These calculated values have been blurred a little, so none is exact.

Checked the approximate DFT-r2SCAN activation energy for diffusion for Cu migration by the vacancy mechanism in Pt (Fm-3m, fcc, on Pt's site, paired with a vacancy of Pt) and got 1.6 eV.
Modelling migration of the Mg<sub>Al</sub>–Va<sub>Al</sub> pair in fcc aluminum with approximate DFT-r2SCAN, one finds that the activation energy for diffusion is about 1.8 eV.
Approximate DFT-r2SCAN activation energy for diffusion for vacancy-mediated vanadium diffusion on the Ti sublattice in hcp titanium (remark: The search reached its limit of time before it had tried every likely hop, so a lower path is likelier than usual): 2.6 eV.
This section concerns migration of the Si<sub>Cu</sub>–Va<sub>Cu</sub> pair in fcc copper, whose activation energy for diffusion in approximate DFT-r2SCAN is about 2.0 eV.
Within the approximate DFT-r2SCAN approximation, the activation energy for diffusion for migration of the Cu<sub>Co</sub>–Va<sub>Co</sub> pair in hcp cobalt takes the value about 2.66 eV.
Result for migration of the Au<sub>Ni</sub>–Va<sub>Ni</sub> pair in fcc nickel, approximate DFT-r2SCAN level, activation energy for diffusion: about 2.60 eV.
Density functional theory with approximate DFT-r2SCAN puts the activation energy for diffusion for migration of the Mg<sub>Nb</sub>–Va<sub>Nb</sub> pair in bcc niobium at about 2.54 eV.
For vacancy-mediated vanadium diffusion on the Rh sublattice in fcc rhodium metal, approximate DFT-r2SCAN gives the activation energy for diffusion as about 3.64 eV.
In the approximate DFT-r2SCAN description of migration of the Ru<sub>Ir</sub>–Va<sub>Ir</sub> pair in fcc iridium, the activation energy for diffusion is 4.4 eV.
